Estimates only: a machine-learned model predicted what each named method would give, and no value below is a calculation or measurement. Some random noise has been added.

When the HfIr3/SiGe(110) heterointerface hosting an extra S atom between lattice sites (remark: an idealized interface) is treated with ML-estimated r2SCAN, the energy of segregation (dopant at the optimal interface site minus dopant in the semiconductor) is about -2.2 eV.
The ML-estimated r2SCAN prediction for the energy of segregation (dopant at the optimal interface site minus dopant in the semiconductor) of the Lu3Si5/Ge(110) heterointerface hosting Mo at an interstitial site (remark: an idealized interface) is -2.52 eV.
Density functional theory with ML-estimated r2SCAN puts the minimum segregation energy (interface minus semiconductor interior, at the most favourable site) for an interstitial B atom at the plane of contact between Sc5Si3 and Si(111) (remark: an idealized interface) at about -2.9 eV.
Question: For the RhO2 (relaxed from COD 1538934)/Si(110) heterointerface hosting Al on the Si sublattice (remark: an idealized interface), what is the bulk-to-interface transfer energy (dopant energy at the best interface site minus that in the semiconductor) in ML-estimated r2SCAN? Answer: -0.8 eV.
ML-estimated r2SCAN | a substitutional In atom at the plane of contact between amorphous Tb2O3 and Si(001) (remark: an idealized interface; a learned potential made the glass) | energy of segregation (dopant at the optimal interface site minus dopant in the semiconductor) | 0.3 eV
If ML-estimated r2SCAN is used for the Sb_Si substitutional defect at the interface that Si(110) forms with Os (remark: an idealized interface), the resulting best-site segregation energy is -0.8 eV.
Note that the ML-estimated r2SCAN interface segregation energy for the amorphous Ga0.7La0.3O1.5/Si(001) interface with a single Ag interstitial (remark: an idealized interface; a learned potential made the glass) is about -1.4 eV.
Within the ML-estimated r2SCAN approximation, the segregation energy (energy change on moving the dopant from inside the semiconductor to its most stable interface site) for one O atom in an interstitial position at the interface between NbAl3 and Si(001) (remark: an idealized interface) takes the value -0.5 eV.
Entry for an extra Pd atom between lattice sites at the buried interface of ZrC-covered SiGe(001) (remark: an idealized interface): ML-estimated r2SCAN segregation energy (final minus initial energy as the dopant leaves the semiconductor interior for the best interface site) = -1.89 eV.
Result for Zn at an interstitial site at the interface between CrGe and Si(111) (remark: an idealized interface), ML-estimated r2SCAN level, interfacial segregation energy (energy at the preferred interface site, taking the semiconductor interior as zero): about -1.35 eV.
Method: ML-estimated r2SCAN; property: segregation energy (best interface site versus semiconductor bulk, negative values favour pile-up); structure: an extra Cu atom between lattice sites located at the Si(001)/amorphous Si0.7Ge0.3O2 boundary (remark: an idealized interface; a learned potential made the glass); value: -0.8 eV.
The ML-estimated r2SCAN result for the solute segregation energy (energy with the dopant at its preferred interface site less that with it in the semiconductor) of As at a site normally held by Ge at the plane of contact between EuSi2 and Ge(110) (remark: an idealized interface) is -1.5 eV.
Result for the Be_Si substitutional defect in the interfacial region of Zr5Ge3/Si(111) (remark: an idealized interface), ML-estimated r2SCAN level, solute segregation energy (energy with the dopant at its preferred interface site less that with it in the semiconductor): about -1.4 eV.
The entry for Sb on a host lattice site at the Er2Pt (relaxed from COD 1524412)/Si(001) interface (remark: an idealized interface) records the ML-estimated r2SCAN solute segregation energy (energy with the dopant at its preferred interface site less that with it in the semiconductor) as -1.3 eV.
The ML-estimated r2SCAN data give the segregation energy (negative when the best interface site is more stable than a site inside the semiconductor) for an interface between Cr and Si(001) containing the Ag interstitial (remark: an idealized interface) as -1.4 eV.
